Machine-learning estimates, not calculations

the yttrium(0001)/BaO-ended cubic perovskite-structured barium titanate (001) interface was studied in estimated r²SCAN+rVV10 (remark: this method failed a lab check: a work of adhesion's change between two substrates), where its separation work equals 1.05 J/m².
Within estimated r²SCAN+rVV10, Pm-3n V3Sn(100) on P4132 Ta3Al2C(100) is found to have an ideal work of separation (W_sep) of 4.79 J/m².
Within estimated r²SCAN+rVV10, cubic ruthenium aluminide (100) on hexagonal magnesium diboride (101̄1) is found to have an ideal work of separation (W_sep) of 5.02 J/m².
Fm-3m Cu(100) on Pnma TiSi(210) was studied in estimated r²SCAN+rVV10, where its ideal work of separation (W_sep) equals 3.15 J/m².
monoclinic Ni₃Sn₄(100) on cubic vanadium(110) was studied in estimated r²SCAN+rVV10, where its ideal work of separation (W_sep) equals 3.69 J/m².
Fm-3m DyH2(111) on Immm Rb2PtS2(011) was studied in estimated r²SCAN+rVV10 (remark: this method failed a lab check: work of separation), where its ideal work of separation (W_sep) equals 0.51 J/m².
Pm-3m TmTl(111) on P-3m1 Ni2In3(0001) was studied in estimated r²SCAN+rVV10, where its ideal work of separation (W_sep) equals 2.21 J/m².
Within estimated r²SCAN+rVV10, hexagonal YCo₅(112̄1) on cubic HfW₂(111) is found to have an ideal work of separation (W_sep) of 4.73 J/m².
orthorhombic Hf₃AlN(010) on cubic ScAuSn(110) was studied in estimated r²SCAN+rVV10 (remark: this method failed a lab check: work of separation), where its ideal work of separation (W_sep) equals 3.45 J/m².
Within estimated r²SCAN+rVV10, orthorhombic barium iodide (101) on monoclinic tantalum pentoxide (100) is found to have an ideal work of separation (W_sep) of 0.48 J/m².
cubic YbHg(100) on cubic beryllium telluride (100) was studied in estimated r²SCAN+rVV10 (remark: this method failed a lab check: work of separation), where its ideal work of separation (W_sep) equals 1.79 J/m².
Within estimated r²SCAN+rVV10, F-43m ZnS(111)A on Fm-3m CeO2(111) is found to have an ideal work of separation (W_sep) of 1.02 J/m².
monoclinic Bi₂In₄S₉(100) on orthorhombic antimony selenide (101) was studied in estimated r²SCAN+rVV10, where its ideal work of separation (W_sep) equals 0.28 J/m².
Within estimated r²SCAN+rVV10, hexagonal zirconium(0001) on hexagonal thulium(101̄1) is found to have an ideal work of separation (W_sep) of 2.83 J/m².
cubic NdZn(111) on tetragonal tin monoxide (001) was studied in estimated r²SCAN+rVV10 (remark: this method failed a lab check: work of separation), where its ideal work of separation (W_sep) equals 1.3 J/m².
cubic nickel monoaluminide (110) on tetragonal molybdenum dioxide (101) was studied in estimated r²SCAN+rVV10, where its ideal work of separation (W_sep) equals 1.97 J/m².
tetragonal TaRu(110) on hexagonal carbon(0001) was studied in estimated r²SCAN+rVV10, where its ideal work of separation (W_sep) equals 1.02 J/m².
tetragonal silver gallium sulfide (101) on cubic cadmium fluoride (111) was studied in estimated r²SCAN+rVV10, where its ideal work of separation (W_sep) equals 0.68 J/m².
Within estimated r²SCAN+rVV10, cubic lead selenide (111) on monoclinic XeF₃(101̄) is found to have an ideal work of separation (W_sep) of 1.49 J/m².
tetragonal Y₂BiO₂(001) on cubic VIr₃(111) was studied in estimated r²SCAN+rVV10, where its ideal work of separation (W_sep) equals 3.28 J/m².
Within estimated r²SCAN+rVV10, tetragonal Ta₂Ni(110) on hexagonal erbium(101̄1) is found to have an ideal work of separation (W_sep) of 3.81 J/m².
Within estimated r²SCAN+rVV10, Pa-3 PdAs2(110) on Fd-3m ZnGa2O4(100) (remark: this method failed a lab check: work of separation) is found to have an ideal work of separation (W_sep) of 1.22 J/m².
Ca(001) on MoC(10−10) (tungsten carbide structure) was studied in estimated r²SCAN+rVV10 (remark: this method has passed no lab check, and failed one on pairs that react), where its separation work equals 2.77 J/m².
Cmc21 Rb2Se3(110) on P-3m1 HfSe2(0001) was studied in estimated r²SCAN+rVV10, where its ideal work of separation (W_sep) equals 0.27 J/m².